* triclinic Cs2Tm2Zn2Si18S41 in P-1, #2: ML-r²SCAN and r²SCAN+rVV10 electronic part of the relative permittivity (ε_el) 4.15